Ti4CO (No. 166)
functional: ML-r²SCAN
intraband plasma energy at the r2SCAN level: 2.89 eV

YHf3Rh4 (R-3m)
functional: ML-r²SCAN
unscreened plasma frequency: 4.33 eV

ScAlVGa2C2 (No. 12)
functional: ML-r²SCAN
unscreened plasma frequency: 3.80 eV

MoCrIr6 (No. 187)
functional: ML-r²SCAN
unscreened plasma frequency: 5.00 eV

LaSc2Al5Ga2Pd3 (No. 47)
functional: ML-r²SCAN
unscreened plasma frequency: 3.76 eV

TbFe5P3 (Cm)
functional: ML-r²SCAN
unscreened plasma frequency: 1.80 eV

Sc9Zn14Co23Ag6 (No. 166)
functional: ML-r²SCAN
unscreened plasma frequency: 2.59 eV

Sr2Sc3 (No. 164)
functional: ML-r²SCAN+rVV10
unscreened plasma frequency: 1.81 eV